A fitted model's guesses for materials that may not exist (not first-principles results)

Calculations on a tetragonal CaMoO$_4$(001)/cubic AgSbF$_6$(100) heterostructure with ML-r2SCAN+rVV10 with HSE06 band edges yield a conduction band offset (film relative to the substrate) of 1.30 eV. Calculations on an orthorhombic Ba$_2$ZnSb$_2$(010)/rhombohedral Al$_2$O$_3$(01$\bar{1}$2) heterostructure with ML-r2SCAN+rVV10 with HSE06 band edges yield a conduction band offset (film relative to the substrate) of -3.18 eV. Calculations on an orthorhombic MoO$_3$(100)/orthorhombic AlInN$_2$(010) [wurtzite (10-10)] heterostructure with ML-r2SCAN+rVV10 with HSE06 band edges yield a conduction band offset (film relative to the substrate) of -1.30 eV. With ML-r2SCAN+rVV10 with HSE06 band edges, we obtain for a cubic BP(110)/cubic In$_2$O$_3$(110) heterostructure a conduction band offset (film relative to the substrate) of 1.84 eV. With ML-r2SCAN+rVV10 with HSE06 band edges, we obtain for a cubic BaSnO$_3$(110)/tetragonal Ga$_2$AsP(001) [zincblende (100)] heterostructure a conduction band offset (film relative to the substrate) of -1.99 eV. Calculations on a rhombohedral KNdTe$_2$(10$\bar{1}$1)/monoclinic ScAl$_3$N$_4$(010) [wurtzite (11-20)] heterostructure with ML-r2SCAN+rVV10 with HSE06 band edges (remark: 4f levels left out) yield a conduction band offset (film relative to the substrate) of -2.04 eV. With ML-r2SCAN+rVV10 with HSE06 band edges, we obtain for P63mc ZnO(11-20) on C2/m HgCdO2(11-1) a conduction band offset (film relative to the substrate) of 0.42 eV. Calculations on Pmc21 AlGaN2(010) [wurtzite (10-10)] on Cmcm KCuO2(010) with ML-r2SCAN+rVV10 with HSE06 band edges yield a conduction band offset (film relative to the substrate) of 0.90 eV. With ML-r2SCAN+rVV10 with HSE06 band edges, we obtain for an orthorhombic Zn$_2$SnO$_4$(101) [spinel (111)]/trigonal SrMg$_2$As$_2$(0001) heterostructure, coincidence cell 2 a conduction band offset (film relative to the substrate) of -1.38 eV. With ML-r2SCAN+rVV10 with HSE06 band edges, we obtain for an orthorhombic Rb$_2$ZnCl$_4$(001)/cubic YN(100) heterostructure a conduction band offset (film relative to the substrate) of 0.81 eV. With ML-r2SCAN+rVV10 with HSE06 band edges, we obtain for P312 SrGeTeO6(11-20) on P63/mmc MoSe2(0001) a conduction band offset (film relative to the substrate) of 0.56 eV. Calculations on P-42m AgIn5Se8(001) on I-42m Cu2ZnGeTe4(101) with ML-r2SCAN+rVV10 with HSE06 band edges yield a conduction band offset (film relative to the substrate) of -0.25 eV. Calculations on a rock-salt LiF(100)/orthorhombic SrBi$_2$Ta$_2$O$_9$(100) heterostructure with ML-r2SCAN+rVV10 with HSE06 band edges yield a conduction band offset (film relative to the substrate) of 5.72 eV. With ML-r2SCAN+rVV10 with HSE06 band edges, we obtain for a monoclinic As$_2$Se$_3$(010)/rhombohedral RbLaO$_2$(10$\bar{1}$4) heterostructure a conduction band offset (film relative to the substrate) of -2.73 eV. With ML-r2SCAN+rVV10 with HSE06 band edges, we obtain for Pmn21 Te2SO7(110) on Pnma MgB4(001) a conduction band offset (film relative to the substrate) of 0.99 eV. Calculations on a monoclinic CaGa$_4$O$_7$(100)/monoclinic HfZrO$_4$(001) [ferroelectric hafnia (100)] heterostructure with ML-r2SCAN+rVV10 with HSE06 band edges yield a conduction band offset (film relative to the substrate) of -0.93 eV. Calculations on Fm-3m CeO2(111) on I41/a SrWO4(001) with ML-r2SCAN+rVV10 with HSE06 band edges yield a conduction band offset (film relative to the substrate) of -1.53 eV. Calculations on a trigonal BaZnO$_2$(10$\bar{1}$0)/zircon-type ZrSiO$_4$(100) heterostructure with ML-r2SCAN+rVV10 with HSE06 band edges yield a conduction band offset (film relative to the substrate) of -1.26 eV. With ML-r2SCAN+rVV10 with HSE06 band edges, we obtain for a cubic GaSb(111)A/trigonal La$_2$O$_3$(0001) heterostructure a conduction band offset (film relative to the substrate) of -1.43 eV. Calculations on a chalcopyrite ZnSnSb$_2$(100)/monoclinic SrBi$_2$O$_4$(100) heterostructure with ML-r2SCAN+rVV10 with HSE06 band edges yield a conduction band offset (film relative to the substrate) of -0.89 eV. Calculations on P-4m2 HgCdTe2(001) [zincblende (100)] on Cmce Ba2PdF6(100) with ML-r2SCAN+rVV10 with HSE06 band edges yield a conduction band offset (film relative to the substrate) of -0.99 eV. Calculations on a cubic RuS$_2$(100)/tetragonal ThOS(001) heterostructure with ML-r2SCAN+rVV10 with HSE06 band edges yield a conduction band offset (film relative to the substrate) of 0.41 eV. With ML-r2SCAN+rVV10 with HSE06 band edges, we obtain for a trigonal MgBr$_2$(0001)/orthorhombic MgTe$_2$O$_5$(001) heterostructure a conduction band offset (film relative to the substrate) of -0.44 eV. With ML-r2SCAN+rVV10 with HSE06 band edges, we obtain for Fm-3m GeTe(100) on P42/mnm SnO2(100) a conduction band offset (film relative to the substrate) of 1.04 eV.